Calculated results with some random noise added

approximate HSE06 hybrid DFT gives the complex formed by substitutional magnesium on the hafnium site and an oxygen vacancy defect in baddeleyite-type HfO<sub>2</sub> a complex binding energy for Mg<sub>Hf</sub><sup>-2</sup> + v<sub>O</sub><sup>0</sup> ⇌ (Mg<sub>Hf</sub>-v<sub>O</sub>)<sup>-2</sup> (energy cost of separating the pair) of -0.19 eV.

approximate HSE06 hybrid DFT gives the complex formed by substitutional aluminum on the silicon site and substitutional fluorine on the oxygen site in quartz (SiO<sub>2</sub>) (P3<sub>2</sub>21, trigonal) a complex binding energy for Al<sub>Si</sub><sup>-1</sup> + F<sub>O</sub><sup>-1</sup> ⇌ (Al<sub>Si</sub>-F<sub>O</sub>)<sup>-2</sup> (energy cost of separating the pair) of -0.9 eV.

approximate HSE06 hybrid DFT predicts that the complex formed by substitutional sulfur and substitutional sulfur in diamond cubic Si (Fd-3m, cubic) has a complex binding energy for S<sub>Si</sub><sup>0</sup> + S<sub>Si</sub><sup>+1</sup> ⇌ (S<sub>Si</sub>-S<sub>Si</sub>)<sup>+1</sup> (energy cost of separating the pair) of 2.61 eV.

approximate HSE06 hybrid DFT gives the complex formed by substitutional silicon on the aluminum site and substitutional zirconium on the aluminum site in 2H-AlN a complex binding energy for neutral pair from neutral constituents (energy cost of separating the pair) of 1.02 eV.

approximate HSE06 hybrid DFT gives the complex formed by substitutional carbon on the oxygen site and substitutional silicon on the aluminum site in α-Al<sub>2</sub>O<sub>3</sub> (R-3c, rhombohedral) a complex binding energy for neutral pair from neutral constituents (energy cost of separating the pair) of 5.66 eV.

approximate HSE06 hybrid DFT predicts that the complex formed by substitutional beryllium on the boron site and substitutional silicon on the boron site in BN (F-43m, cubic) has a complex binding energy for Be<sub>B</sub><sup>-1</sup> + Si<sub>B</sub><sup>+1</sup> ⇌ (Be<sub>B</sub>-Si<sub>B</sub>)<sup>0</sup> (energy cost of separating the pair) of 1.43 eV.

approximate HSE06 hybrid DFT predicts that the complex formed by substitutional tungsten on the hafnium site and interstitial hydrogen in HfZrO<sub>4</sub> (Pc, monoclinic) (an ordered alloy) has a complex binding energy for neutral pair from neutral constituents (energy cost of separating the pair) of 1.97 eV.